crystal, symmetry, functional, lowest plasma frequency [eV]
monoclinic BaSrCaAu₂, "C2/m, no. 12", ML-DFT-r2SCAN, 2.14
WP9Ga2, P4/mmm, ML-DFT-r2SCAN, 1.89
tetragonal La₁₃Ga₂Ni₂SnAu, "I4/mcm, no. 140", ML-DFT-r2SCAN, 1.77
rhombohedral Ca₄ZrNb₃C₈, "R-3m, no. 166", ML-DFT-r2SCAN, 2.31
orthorhombic Rh₂AuAs, "Cmcm, no. 63", ML-DFT-r2SCAN, 3.21
tetragonal La₂TiPt₄Ge₃, "P-4m2, no. 115", ML-DFT-r2SCAN, 1.82
monoclinic MgSc₄Al, "C2/m, no. 12", ML-DFT-r2SCAN, 1.78
tetragonal ZnCo₄Ni, "P4/mmm, no. 123", ML-DFT-r2SCAN, 5.66
Te3PAu10Se3O, Cm, ML-r2SCAN+rVV10, 1.01
orthorhombic La₆Ta₂Sb₃AsSe₄S₂, "Cmmm, no. 65", ML-r2SCAN+rVV10, 0.95
hexagonal Zr₄InC₃, "P6₃/mmc, no. 194", ML-DFT-r2SCAN, 1.63
hexagonal La₁₂Ta₅Ti₅Ge₆, "P6₃mc, no. 186", ML-DFT-r2SCAN, 1.11
orthorhombic Lu₂FeB₂, "Cmmm, no. 65", ML-DFT-r2SCAN, 2.76
In6GaBi2P12, P-4m2, ML-r2SCAN+rVV10, 0.88
La3Sn2Al2, C2/m, ML-DFT-r2SCAN, 1.91
tetragonal BaAuSn₂Ge, "I4mm, no. 107", ML-DFT-r2SCAN, 2.13
Y4Bi2NTe, P2/m, ML-r2SCAN+rVV10, 2.44
orthorhombic Ba₆NiIr, "Pmc2₁, no. 26", ML-DFT-r2SCAN, 1.31
tetragonal MgGa₆MoRh, "P-42m, no. 111", ML-DFT-r2SCAN, 3.02
Sr9La3Ga8Ir16, P3m1, ML-DFT-r2SCAN, 1.41
monoclinic Ca₄PdIn, "C2/c, no. 15", ML-DFT-r2SCAN, 2.15
tetragonal CaLaCuAs₂, "I-4m2, no. 119", ML-DFT-r2SCAN, 0.42
Y2NiIn, P4/mmm, ML-DFT-r2SCAN, 3.99
trigonal ordered MgPd₂Ga₀.₅Al₀.₅, "P-3m1, no. 164", ML-DFT-r2SCAN, 6.05